formula; space group; case; functional; remark; result
Ga7AlP8; F-43m, No. 216; P_{Ga} defect; an ML model of the study of a defect (r2SCAN+rVV10, against HSE06's band edges); further charges may be stable; defect formation energy E_f (E_F at midgap, most favorable chemical potentials) 1.81 eV
Cd2Ge2AsP3; C2, No. 5; Li_{i} defect; an ML model of the study of a defect (r2SCAN, against HSE06's band edges); further charges may be stable; defect formation energy E_f (E_F at midgap, most favorable chemical potentials) 0.68 eV
CuMg2GaS4; I-42m, No. 121; vanadium dopant on a magnesium site, in the growth that favours it most; ML-r2SCAN with HSE06 band edges; further charges may be stable; ΔH_f (E_F = E_VBM + E_g/2) 1.07 eV
BiCl3; R-3c, No. 167; Bi_{i} defect, in the growth that favours it most; ML-r2SCAN with HSE06 band edges; further charges may be stable; ΔH_f (E_F = E_VBM + E_g/2) -0.06 eV
In3Ga5O12; Ia-3d, No. 230; H_{i} defect; an ML model of the study of a defect (r2SCAN, against HSE06's band edges); further charges may be stable; defect formation energy E_f (E_F at midgap, most favorable chemical potentials) -0.35 eV
CdZnTe2; R3m, No. 160; H_{i} defect; an ML model of the study of a defect (r2SCAN, against HSE06's band edges); further charges may be stable; defect formation energy E_f (E_F at midgap, most favorable chemical potentials) 2.00 eV
SrRb2GeTe4; P3221, No. 154; Rb_{Ge} defect, in the growth that favours it most; ML-r2SCAN with HSE06 band edges; further charges may be stable; ΔH_f (E_F = E_VBM + E_g/2) 2.56 eV
AlSiSe3; P-31m, No. 162; O_{Se} defect, in the growth that favours it most; ML-r2SCAN+rVV10 with HSE06 band edges; further charges may be stable; ΔH_f (E_F = E_VBM + E_g/2) 1.79 eV
AlBAs2; I-42d; As on Al's site, in the growth that favours it most; ML-r2SCAN+rVV10 with HSE06 band edges; further charges may be stable; ΔH_f (E_F = E_VBM + E_g/2) 1.83 eV
Sc3La5O12; Ia-3d, No. 230; Mn_{Sc} defect, in the growth that favours it most; ML-r2SCAN with HSE06 band edges; further charges may be stable; ΔH_f (E_F = E_VBM + E_g/2) 0.41 eV
Tl2TeO3; P21/c; interstitial Mg, in the growth that favours it most; ML-r2SCAN+rVV10 with HSE06 band edges; further charges may be stable; ΔH_f (E_F = E_VBM + E_g/2) 2.21 eV
LiInHf3O8; P3m1, No. 156; In_{Hf} defect, in the growth that favours it most; ML-r2SCAN with HSE06 band edges; further charges may be stable; ΔH_f (E_F = E_VBM + E_g/2) 0.38 eV
Bi12SnO20; I23, No. 197; Bi_{i} defect, in the growth that favours it most; ML-r2SCAN with HSE06 band edges; further charges may be stable; ΔH_f (E_F = E_VBM + E_g/2) 2.16 eV
CaZn2Sb2; P-3m1, No. 164; Co_{Ca} defect, in the growth that favours it most; ML-r2SCAN+rVV10 with HSE06 band edges; further charges may be stable; ΔH_f (E_F = E_VBM + E_g/2) 1.18 eV
AlGaO3; Imm2, No. 44; Al_{i} defect, in the growth that favours it most; ML-r2SCAN with HSE06 band edges; further charges may be stable; ΔH_f (E_F = E_VBM + E_g/2) 2.70 eV
HfPbO4; P-1, No. 2; O_{i} defect, in the growth that favours it most; ML-r2SCAN with HSE06 band edges; further charges may be stable; ΔH_f (E_F = E_VBM + E_g/2) 2.51 eV
MgTe; P63/mmc, No. 194; P_{Te} defect, in the growth that favours it most; ML-r2SCAN+rVV10 with HSE06 band edges; further charges may be stable; ΔH_f (E_F = E_VBM + E_g/2) 0.69 eV
NpZn3As3; R-3, No. 148; V_{As} defect, in the growth that favours it most; ML-r2SCAN+rVV10 with HSE06 band edges; further charges may be stable; ΔH_f (E_F = E_VBM + E_g/2) 2.13 eV
GeO2; P42/mnm, No. 136; P_{Ge} defect, in the growth that favours it most; ML-r2SCAN with HSE06 band edges; further charges may be stable; ΔH_f (E_F = E_VBM + E_g/2) -0.06 eV
Zn2TeS; P-4m2, No. 115; Mg_{S} defect, in the growth that favours it most; ML-r2SCAN with HSE06 band edges; further charges may be stable; ΔH_f (E_F = E_VBM + E_g/2) 2.46 eV
Mg2In2O5; Ima2, No. 46; Mg_{i} defect, in the growth that favours it most; ML-r2SCAN with HSE06 band edges; further charges may be stable; ΔH_f (E_F = E_VBM + E_g/2) 0.05 eV
InNb3O9; Pmc21; interstitial N; an ML model of the study of a defect (r2SCAN, against HSE06's band edges, with one trapped carrier's self-interaction removed); further charges may be stable; defect formation energy E_f (E_F at midgap, most favorable chemical potentials) 3.45 eV
mullite-type Bi₂Al₄O₉; -; Ir substituting for Bi; an ML model of the study of a defect (r2SCAN, against HSE06's band edges); further charges may be stable; defect formation energy E_f (E_F at midgap, most favorable chemical potentials) 2.26 eV
MnCN2; P63/mmc, No. 194; Mg_{Mn} defect, in the growth that favours it most; ML-r2SCAN with HSE06 band edges; further charges may be stable; ΔH_f (E_F = E_VBM + E_g/2) 0.26 eV
Cd4Se3S; Pmn21; Br on Se's site; an ML model of the study of a defect (r2SCAN+rVV10, against HSE06's band edges, with one trapped carrier's self-interaction removed); further charges may be stable; defect formation energy E_f (E_F at midgap, most favorable chemical potentials) -0.28 eV
Ag2AlBTe4; I-4; Te vacancy, in the growth that favours it most; ML-r2SCAN with HSE06 band edges; further charges may be stable; ΔH_f (E_F = E_VBM + E_g/2) 2.42 eV
LaCuTeSe; P-1, No. 2; V_{Cu} defect, in the growth that favours it most; ML-r2SCAN with HSE06 band edges; further charges may be stable; ΔH_f (E_F = E_VBM + E_g/2) 0.02 eV
Y2Si2O7; Fd-3m; Y on Si's site, in the growth that favours it most; ML-r2SCAN with HSE06 band edges; further charges may be stable; ΔH_f (E_F = E_VBM + E_g/2) 1.94 eV
SiS2; P63mc, No. 186; Fe_{Si} defect; an ML model of the study of a defect (r2SCAN+rVV10, against HSE06's band edges); further charges may be stable; defect formation energy E_f (E_F at midgap, most favorable chemical potentials) 0.68 eV
Ba2HfO4; P21/c, No. 14; H_{i} defect; an ML model of the study of a defect (r2SCAN, against HSE06's band edges, with one trapped carrier's self-interaction removed); further charges may be stable; defect formation energy E_f (E_F at midgap, most favorable chemical potentials) 0.68 eV
TiGeO4; Cmmm, No. 65; Ir_{Ge} defect; an ML model of the study of a defect (r2SCAN, against HSE06's band edges); further charges may be stable; defect formation energy E_f (E_F at midgap, most favorable chemical potentials) 0.14 eV
Bi3ZrNbO9; P21; Sn on Nb's site, in the growth that favours it most; ML-r2SCAN with HSE06 band edges; further charges may be stable; ΔH_f (E_F = E_VBM + E_g/2) -0.36 eV